Machine-learning estimates for known or invented materials:

We ran ML-r2SCAN on the Ge–Ag antisite pair in Ca$_2$AgGe$_3$ (#191) (charge: 0) and found that its swap energy ΔE$_{swap}$ for two nearby atoms is 0.72 eV.
We ran ML-r2SCAN on the Ir–Mo antisite pair in Mo$_7$Ir$_{56}$Au (#123) (charge: 0) and found that its swap energy ΔE$_{swap}$ for two nearby atoms is 0.30 eV.